Surrogate-model predictions

We ran ML-estimated r²SCAN+rVV10 on FePt(001) on a PdTe(10-10) substrate and found that its work of separation is 2.34 J/m².
We ran ML-estimated r²SCAN+rVV10 on ZnO(0001)B on a RuAs2(001) substrate and found that its work of separation is 2.27 J/m².